Rough figures, taken from calculations and perturbed at random

Formula & Space group & System & Functional & Remark & Result \\
\hline
HfZrO4 & Pc & complex of Ta at a Hf site and an O vacancy, an ordered alloy & approximate HSE06 & - & ε(0/-1) above the valence band maximum 4.98 eV \\
C & Fd-3m & extra C atom between lattice sites as a nearest neighbour of H at an interstitial site & approximate HSE06 & - & position of the 0/-1 level above the VBM 4.01 eV \\
sapphire (Al2O3) & - & C on O's site next to Ti on Al's site & approximate HSE06 & - & -1/-2 thermodynamic level (from VBM) 5.91 eV \\
silicon & - & Se_Si-O_i pair & approximate HSE06 & - & energy of the +2/+1 transition above the valence band top 0.27 eV \\
wurtzite GaN & - & F on N's site next to a vacancy of Ga & approximate HSE06 & - & transition level above valence band (+1/0) 1.17 eV \\
zinc-blende GaAs & - & single As atom replacing Ga and a single Zn atom replacing Ga on neighbouring sites & approximate HSE06 & - & (+1/0) level measured from the valence band maximum 0.38 eV \\
polar orthorhombic HfO2 & Pca21 & H_i interstitial beside substitutional yttrium on the hafnium sublattice & approximate HSE06 & - & ε(+1/0) − E_V 1 eV \\
monoclinic Ga2O3 & - & one Li atom in place of a host Ga atom and the N_O substitutional defect side by side & approximate HSE06 & Li_Ga–N_O(+5) has rearranged away from the named sites; the host may rearrange around Li_Ga–N_O(+5); Li_Ga–N_O(+5) may not be converged & transition level for +5/+3 relative to the VBM 0.8 eV \\
low quartz (SiO2) & - & gallium in place of one silicon atom paired with magnesium on the silicon site & approximate HSE06 & - & -1/-2 thermodynamic level (from VBM) 3.67 eV \\
Si2N2O & Cmc21 & vacancy of N next to interstitial H & approximate HSE06 & v_N–H_i(0) can rearrange into a lower defect; v_N–H_i can rearrange into a lower defect & +2/0 level, VBM-referenced 1.08 eV \\